Provenance: each value below was estimated by a machine-learned model emulating the named method, and none was calculated or measured. Some random noise has been added.

For one Ba atom in place of a host Si atom adjacent to F on the Si sublattice in silicon, the ML-HSE06 pair binding energy (neutral charge states, negative if unbound) is 4.0 eV.
At the ML-r2SCAN level, the segregation energy for a single Nb interstitial at the boundary between Si(110) and a film of Ir2Si (Co2Si type) (remark: an idealized interface) is -2.8 eV.
The pair binding energy (energy of the isolated neutral defects minus that of the neutral pair) that ML-HSE06 assigns to SiGe, ordered as zinc blende (the real alloy is random) containing the Zr_i defect and substitutional Br on the Si site as nearest neighbours is 2.2 eV.
Property: binding energy (drop in energy from two distant neutral defects to one neutral pair); system: an interstitial Zn atom paired with a single Br atom replacing Ge at nearest-neighbour distance in germanium; ML-HSE06 value: about 2.7 eV.
Turning to a vacant site bordered by four Se in substitutional positions in Si (remark: all defects neutral), the ML-HSE06 total binding energy amounts to about 10.45 eV.
The value we adopt for the ML-r2SCAN solute segregation energy (energy with the dopant at its preferred interface site less that with it in the semiconductor) of a substitutional C atom sitting between the Li film and the SiGe(110) surface (remark: an idealized interface) is -0.75 eV.
For the Pt_i defect at the interface of WGe2 on Si(001) (remark: an idealized interface), the segregation energy per atom (most stable interface position minus a position inside the semiconductor) at the ML-r2SCAN level of theory is -1.79 eV.
Question: For the Zr_i defect adjacent to In at a site normally held by Ge in GeO2 (P3121), what is the association energy (energy released on pairing, with all species neutral) in ML-HSE06? Answer: 5.4 eV.
In this work, the neutral complex binding energy for a defect pair in SiGe (F-43m) with a single Zr interstitial next to a single Nb atom replacing Ge at the ML-HSE06 level is 1.81 eV.
In this work, the binding energy (neutral pair relative to its separate neutral parts, positive if bound) for a defect pair in Ga2O3 (C2/m) with one As atom in place of a host O atom next to the Ga vacancy at the ML-HSE06 level is 7.0 eV.
